Surrogate-model predictions

When P hopping between interstitial positions in 4H-SiC (2+ charge state) is calculated with ML-r²SCAN, the migration barrier is 2.23 eV.
When Nb migration by the interstitial mechanism in Al2O3 [C2/m] (θ-phase, charge +5) is calculated with ML-estimated r²SCAN, the migration barrier is 2.03 eV.
We ran ML-predicted HSE06 on an Ag substitutional on Sr next to a Sc substitutional on Ti in tetragonal SrTiO3 [No. 140] and found that its association energy for Ag_{Sr}⁻ + Sc_{Ti}⁻ -> (Ag_{Sr}-Sc_{Ti})²⁻ (energy cost of separating the pair) is -0.08 eV.
When a C substitutional on O next to a S substitutional on O in ferroelectric orthorhombic HfO2 is calculated with ML-predicted HSE06 (remark: shallow levels aren't counted), the (0/2-) defect level above the top of the valence band is 3.74 eV.
We ran ML-HSE06 on Ga on Si's site next to Te on O's site in α-quartz SiO2 [P3221] and found that its association energy for Ga_{Si}⁺ + Te_{O}²⁺ -> (Ga_{Si}-Te_{O})³⁺ (energy cost of separating the pair) is 4.66 eV.
We ran ML-estimated HSE06 on a Re substitutional on Zr next to the H interstitial in monoclinic ZrO2 [No. 14] and found that its association energy for Fermi level at the conduction band minimum (energy cost of separating the pair) is -0.03 eV.
When Be on In's site next to a vacancy of O in InGaZnO4 [P2/m] (an ordered alloy) is calculated with ML-estimated HSE06, the association energy for neutral defects (energy cost of separating the pair) is 2.73 eV.
We ran estimated HSE06 on an As substitutional on O next to a Ti substitutional on Zn in ZnO and found that its association energy for As_{O}⁰ + Ti_{Zn}²⁺ -> (As_{O}-Ti_{Zn})²⁺ (energy cost of separating the pair) is 0.45 eV.
When a Ge substitutional on Ga next to a Mn substitutional on Ga in GaN is calculated with ML-HSE06 (remark: shallow levels aren't counted), the (2+/+) defect level above the top of the valence band is 0.41 eV.
When C hopping between interstitial positions in Si (2+ charge state) is calculated with ML-predicted r²SCAN, the migration barrier is 0.82 eV.
When a Mn substitutional on Al next to the H interstitial in AlN is calculated with estimated HSE06 (remark: shallow levels aren't counted), the (+/0) defect level above the top of the valence band is 1.53 eV.
We ran estimated HSE06 on a Si substitutional on Ga next to the Li interstitial in GaAs (remark: shallow levels aren't counted) and found that its (2+/0) defect level above the top of the valence band is 1.22 eV.
We ran surrogate HSE06 on an Al substitutional on Hf next to the Li interstitial in monoclinic HfZrO4 [No. 7] (alloy with ordered site occupancy) and found that its association energy for Fermi level at the host's own trapped hole's level (energy cost of separating the pair) is 0.43 eV.